{"compound": "LaCoTeO6", "space_group": "P312", "system": "La migration by the vacancy mechanism, charge: 3, path: the easiest", "method": "ML-HSE06 on a learned potential's paths", "diffusion barrier [eV]": 2.57}
{"compound": "film of KCl(110) on TiHfSb(110) [F-43m], lattice match 2", "method": "ML-r2SCAN+rVV10 with HSE06 band edges", "barrier height for holes going from KCl to TiHfSb [eV]": -5.07}
{"compound": "TaNbB3", "space_group": "Cmcm", "method": "ML-r2SCAN", "ρ(300 K) [μΩ-cm]": 11.2}
{"compound": "Ac2CuO4", "space_group": "I4/mmm", "system": "vacancy-mediated oxygen self-diffusion, ion charge: -2, path: the easiest", "method": "ML-r2SCAN on a learned potential's paths", "diffusion barrier [eV]": 0.77}
{"compound": "Ca4La6Y5Ge15Ir20", "space_group": "Pm", "method": "ML-r2SCAN", "estimated band gap [eV]": 0.00}
{"compound": "(100)-oriented N4Se6 surface", "space_group": "P21/c", "method": "ML-r2SCAN+rVV10", "VBM depth below vacuum [eV]": 5.63}
{"compound": "(110)-oriented InAuGe2F6 surface", "space_group": "Pa-3", "method": "ML-r2SCAN", "VBM depth below vacuum [eV]": 6.45}
{"compound": "amorphous Al54Sr25Si21 oxide", "method": "ML-r2SCAN", "remark": "a learned potential made the glass", "static relative permittivity": 8.3}
{"compound": "In0.375Ga0.625As0.8125P0.1875/Zn0.0625Mg0.9375S on a (110) GaAs substrate", "method": "ML-HSE06+SOC", "remark": "this method failed a lab check", "barrier height for electrons going from In0.375Ga0.625As0.8125P0.1875 to Zn0.0625Mg0.9375S [eV]": 0.71}
{"compound": "As2AlC", "space_group": "P63/mmc", "system": "Al migration by the vacancy mechanism, path: the easiest", "method": "ML-r2SCAN on a learned potential's paths", "diffusion barrier [eV]": 1.40}
{"compound": "Au3In on amorphous ZrO2", "method": "ML-r2SCAN", "remark": "a learned potential made the glass", "rigid work of separation [J m⁻²]": 0.68}
{"compound": "Co7Ge2", "space_group": "Cmcm", "method": "ML-r2SCAN", "ρ(300 K) [μΩ-cm]": 24.6}
{"compound": "Au(111)/orthorhombic perovskite-type LaGaO3(100)", "method": "ML-r2SCAN+rVV10", "remark": "this method failed a lab check", "W_sep [J m⁻²]": 0.84}
{"compound": "Cu3Au(111) on TeO2(101) (paratellurite structure)", "method": "ML-r2SCAN+rVV10", "remark": "this method failed a lab check", "W_sep [J m⁻²]": 0.70}
{"compound": "Sr2Al2O5", "space_group": "Pnma", "system": "vacancy-mediated strontium self-diffusion, ion charge: 2, path: the easiest", "method": "ML-r2SCAN on a learned potential's paths", "diffusion barrier [eV]": 1.75}
{"compound": "(101)-oriented AgScS2 surface", "space_group": "Pnma", "method": "ML-r2SCAN", "surface energy σ [J m⁻²]": 0.54}
{"compound": "RhTe2/SnS monolayer junction", "method": "ML-r2SCAN+rVV10 with HSE06 band edges", "remark": "this method failed a lab check", "Ec − EF at the interface [eV]": 1.53}
{"compound": "Ga12ZrO20", "space_group": "I23", "system": "point defect N_{O}, under the most favorable growth conditions for the defect", "method": "ML-r2SCAN with HSE06 band edges", "remark": "further charges may be stable", "defect formation energy with EF halfway between the VBM and CBM [eV]": 2.37}
{"compound": "Os(0001) on AlN(10−10) (wurtzite structure)", "method": "ML-r2SCAN+rVV10 with HSE06 band edges", "Ec − EF at the interface [eV]": 3.28}
{"compound": "In2SnO4", "space_group": "P21/c", "method": "ML-r2SCAN+rVV10", "effective mass of electrons [m0]": 0.60}
{"compound": "Al2MoO6", "space_group": "R3m", "method": "ML-HSE06", "estimated band gap [eV]": 4.12}
{"compound": "Fm-3m SrO(100) on Pm-3m LaSn3(100)", "method": "ML-r2SCAN+rVV10", "remark": "this method failed a lab check", "W_sep [J m⁻²]": 0.88}
{"compound": "Al–Ge–Te glass (9 at.% Al, 27 at.% Ge and 64 at.% Te)", "method": "ML-r2SCAN+rVV10", "remark": "a learned potential made the glass", "mass density (ρ) [g/cc]": 5.24}
{"compound": "AcZnIn", "space_group": "P63mc", "method": "ML-r2SCAN+rVV10", "Drude plasma energy ħΩ_p [eV]": 1.64}